# Neural-network predictions for real and hypothetical materials (not simulated directly)

1. SbS3 bilayer: ML-r²SCAN+rVV10 (remark: this method failed a lab check) work of separation W_sep 0.279 J m-2
2. TaFeTe4 bilayer: ML-r²SCAN+rVV10 (remark: this method failed a lab check) work of separation W_sep 0.360 J m-2
3. SnPS3 bilayer: ML-r²SCAN+rVV10 (remark: this method failed a lab check) work of separation W_sep 0.241 J m-2
4. Al2Se5 bilayer: ML-r²SCAN+rVV10 (remark: this method failed a lab check) work of separation W_sep 0.269 J m-2
5. bilayer GeI4O12: ML-r²SCAN+rVV10 (remark: this method failed a lab check) work of separation W_sep 0.692 J m-2
6. bilayer MoCoTeO6: ML-r²SCAN+rVV10 (remark: this method failed a lab check) work of separation W_sep 0.543 J m-2
7. RbOH bilayer: ML-r²SCAN+rVV10 (remark: this method failed a lab check) work of separation W_sep 0.384 J m-2
8. Ge2As2Te5 bilayer: ML-r²SCAN+rVV10 (remark: this method failed a lab check) work of separation W_sep 0.347 J m-2
9. AlCuTe3 bilayer: ML-r²SCAN+rVV10 (remark: this method failed a lab check) work of separation W_sep 0.311 J m-2
10. HfNBr bilayer: ML-r²SCAN+rVV10 (remark: this method failed a lab check) work of separation W_sep 0.254 J m-2
11. bilayer MgBr2: ML-r²SCAN+rVV10 (remark: this method failed a lab check) work of separation W_sep 0.175 J m-2
12. Nb3SeAs7 bilayer: ML-r²SCAN+rVV10 (remark: this method failed a lab check) work of separation W_sep 0.415 J m-2